Approximate values: calculated results with some random noise added.

Result for Zr3Au on c-BN(001) (remark: this method failed its lab check), approximate r2SCAN with HSE06 band edges level, electron barrier: about 2.58 eV.
We consider Cl on C's site next to a vacancy of C in 4H-SiC (P63mc) (remark: Cl_C–v_C(0) has rearranged away from the named sites), for which the approximate HSE06 binding energy (positive if they attract) (between neutral defects) is 3.1 eV.
Checked the approximate r2SCAN unrelaxed work of separation for SiO<sub>2</sub> with a Mo<sub>3</sub>Al metal gate (remark: a learned potential made the glass) and got about 1.09 J/m².
Question: For an Au<sub>Si</sub>-Sb<sub>Si</sub> pair in diamond cubic Si, what is the binding energy (positive if they attract) (between neutral defects) in approximate HSE06? Answer: 0.91 eV.
Turning to Se on P's site next to interstitial H in zinc-blende InP (F-43m), the approximate HSE06 binding energy (positive if they attract) (Fermi level at the conduction band's bottom) amounts to about 0.62 eV.
The short answer is that the approximate HSE06 + SOC electron barrier from the first layer into the second for Al0.25Ga0.75N/Al0.625Ga0.375N on GaN(0001) is about 0.53 eV.
For BiTeBr on PtSe2 (remark: this method failed a lab check: barrier for holes), the approximate r2SCAN+rVV10 with HSE06 band edges hole barrier from the lower sheet into the upper is 1.2 eV.
The approximate r2SCAN+rVV10 with HSE06 band edges value of the electron barrier from the lower sheet into the upper for a PbBi<sub>2</sub>Te<sub>4</sub>/WSi<sub>2</sub>N<sub>4</sub> van der Waals heterostructure is about -2.19 eV.
For the hole barrier from the lower sheet into the upper of a MoSi<sub>2</sub>N<sub>4</sub>/WTeSe van der Waals heterostructure (remark: this method failed a lab check: barrier for holes), approximate r2SCAN+rVV10 with HSE06 band edges yields 0.83 eV.
System: the Si<sub>0.75</sub>Ge<sub>0.25</sub>/Si(001) heterostructure with an interfacial Ge or Si atom replaced by Mg (1.69 × 10¹⁴ atoms per square centimeter) (remark: the alloy is an ordered stand-in); functional: approximate HSE06; partition energy (inside Si0.75Ge0.25 less inside Si): about -0.32 eV.
For C migration by the interstitial mechanism in La2O3 (P-3m1, hexagonal, charge -2), the approximate r2SCAN upper bound on the migration barrier (in all three dimensions) is about 2.5 eV.
The approximate r2SCAN value of the lowest energy found relative to the nearest pair (charge +2, 4.37 Å apart) for an O<sub>N</sub>-Si<sub>Al</sub> pair in wurtzite AlN is about -0.6 eV.
